ML-r2SCAN+U gives CuIn$_{2}$GeO$_{6}$ (#146) (at 300 K) a lattice heat diffusivity of 2.11 mm²/s.
ML-r2SCAN+rVV10 gives ThCl$_{3}$ (#12) (at 300 K) a lattice heat diffusivity of 1.92 mm²/s.